# Neural-network predictions for materials that may not exist

ML-DFT-r2SCAN predicts that Ca6MgCu22 (R3m) has an estimated band gap of 0.0 eV.
ML-DFT-r2SCAN predicts that Ta<sub>3</sub>Au<sub>4</sub>N<sub>2</sub> (P6<sub>3</sub>/mmc) has an estimated band gap of 0.0 eV.
ML-r2SCAN+U+rVV10 gives Ag2B2N2(BF4)F3 (P312) an estimated band gap of 2.4 eV.
ML-DFT-r2SCAN predicts that Fe<sub>4</sub>Ni<sub>2</sub>Pt (I4/mmm) has an estimated band gap of 0.0 eV.
ML-DFT-r2SCAN gives Sc<sub>2</sub>GeTe<sub>6</sub>Pb<sub>7</sub> (P-1) an estimated band gap of 0.6 eV.
ML-DFT-r2SCAN gives Ti<sub>5</sub>Cr<sub>4</sub>GeC<sub>7</sub> (C2/m) an estimated band gap of 0.0 eV.
ML-DFT (LDA) gives Zr2CoRh5 (P4/mmm) an estimated band gap of 0.0 eV.
ML-DFT-r2SCAN predicts that Sc<sub>2</sub>PtAl (P4/mmm) has an estimated band gap of 0.0 eV.